Ag₃TaTe₂S₂ (No. 35) | ML-r2SCAN | electron band mass 1.2 mₑ
BePO₃ (No. 12) | ML-r2SCAN | electron band mass 0.9 mₑ
GaNb(PO₄)₂(SO₄) (No. 9) | ML-r2SCAN | electron band mass 5 mₑ
barium molybdate (No. 88) | ML-r2SCAN | electron band mass 3 mₑ
Rb₄TiTe₄ (No. 2) | ML-r2SCAN+rVV10 | electron band mass 6 mₑ
Y₃BiO₆ (No. 36) | ML-r2SCAN+rVV10 | electron band mass 1.5 mₑ
FeTi₁₁O₂₄ (No. 71) | ML-r2SCAN+U | electron band mass 5 mₑ
Rb₂SnSe₂S (No. 2) | ML-r2SCAN+rVV10 | electron band mass 0.5 mₑ
gadolinium orthoarsenate (No. 2) | ML-r2SCAN | electron band mass 0.6 mₑ
C17H19IrOS (P-1) | ML-r2SCAN+rVV10 | electron band mass 7 mₑ
CaFeSbSeO₆ (No. 19) | ML-r2SCAN+U | electron band mass 13 mₑ
LaCrUO₆ (No. 163) | ML-r2SCAN+U | electron band mass 25 mₑ